Machine-learning estimates, not calculations

## Fe(110) on RuB2(110) (ruthenium diboride structure)
ML-r2SCAN+rVV10 results
remark: this method has passed no lab check, and failed one on pairs that react
W<sub>sep</sub>: 4.64 J/m^2